Learned estimates of DFT results (not simulated directly).

TaC(100)–ML PtS2 interface by ML-r2SCAN+rVV10 with HSE06 band edges (remark: this method failed a lab check) => n-SBH 0.75 eV
CuZn(110)–ML ZrSe2 interface by ML-r2SCAN+rVV10 with HSE06 band edges (remark: this method failed a lab check) => n-SBH 0.24 eV
monolayer MoSe2 on Mg(0001) by ML-r2SCAN+rVV10 with HSE06 band edges (remark: this method failed a lab check) => n-SBH 0.54 eV
CoSi2(111)–ML BiOCl interface by ML-r2SCAN+rVV10 with HSE06 band edges (remark: this method failed a lab check) => n-SBH 0.24 eV
monolayer MoS2 on TiS2 by ML-r2SCAN+rVV10 with HSE06 band edges (remark: this method failed a lab check) => n-SBH 1.61 eV
monolayer SnO on Pt(110) by ML-r2SCAN+rVV10 with HSE06 band edges (remark: this method failed a lab check) => n-SBH 2.16 eV
Mo(111)–ML MoS2 interface by ML-r2SCAN+rVV10 with HSE06 band edges (remark: this method failed a lab check) => n-SBH 0.72 eV
ZrSiTe–ML MoSSe (S side down) interface by ML-r2SCAN+rVV10 with HSE06 band edges (remark: this method failed a lab check) => n-SBH 0.63 eV
monolayer Bi2Se3 on RhTe2 by ML-r2SCAN+rVV10 with HSE06 band edges (remark: this method failed a lab check) => n-SBH -0.38 eV
CoSi2(110)–ML MoSe2 interface by ML-r2SCAN+rVV10 with HSE06 band edges (remark: this method failed a lab check) => n-SBH 0.68 eV
monolayer HfS2 on Hf(10-10) by ML-r2SCAN+rVV10 with HSE06 band edges (remark: this method failed a lab check) => n-SBH 0.47 eV
monolayer ZrSe2 on Nb(110) by ML-r2SCAN+rVV10 with HSE06 band edges (remark: this method failed a lab check) => n-SBH 0.35 eV